Rough figures, taken from calculations and perturbed at random

approximate HSE predicts that a defect pair of the Al vacancy and Mg at the Al position in rhombohedral LaAlO$_3$ (remark: the host may rearrange around Mg_Al–v_Al(0)) has a trap depth E$_c$ − E$_t$ (0/-2) of 4.02 eV.
approximate HSE gives interstitial C next to interstitial N in 4H-SiC (P63mc) a trap level E$_t$ − E$_v$ (+1/-1) of 2.01 eV.
approximate HSE predicts that interstitial F diffusion in zinc blende BN (F-43m) (q = -1) (remark: r2SCAN's barrier changed by -0.42 eV from the smaller supercell to the larger, so it may not be converged in the cell's size) has a migration barrier in all three dimensions of 1.37 eV.
approximate HSE gives a defect pair of the Na interstitial and Al at the Si position in α-quartz SiO$_2$ (P3$_2$21) a pairing energy (positive if bound) for (Al$_{Si}$–Na$_{i}$)$^{×}$ formed from Al$_{Si}$′ + Na$_{i}^{•}$ of 1.25 eV.
approximate r²SCAN gives migration of the Al$_{W}$–V$_{W}$ pair in bcc W (Im-3m) a migration barrier in all three dimensions of 1.83 eV.
approximate HSE predicts that a defect pair of Zr at the La position and Hf at the La position in hexagonal La$_2$O$_3$ (remark: a level of Hf_La–Zr_La(-1) may be missing; a level of Hf_La(0) may be missing) has a pairing energy (positive if bound) for (Hf$_{La}$–Zr$_{La}$)′ formed from Hf$_{La}^{×}$ + Zr$_{La}$′ of 0.64 eV.
approximate HSE gives a defect pair of the Al vacancy and Mg at the Al position in sapphire (Al$_2$O$_3$) (remark: Mg_Al–v_Al(+1) can rearrange into a lower defect; the host may rearrange around Mg_Al–v_Al(+1); Mg_Al–v_Al(0) can rearrange into a lower defect; Mg_Al–v_Al can rearrange into a lower defect) a trap level E$_t$ − E$_v$ (+1/0) of 1.2 eV.
approximate HSE gives a defect pair of S at the N position and O at the N position in wurtzite AlN a pairing energy (positive if bound) for neutral defects of 1.33 eV.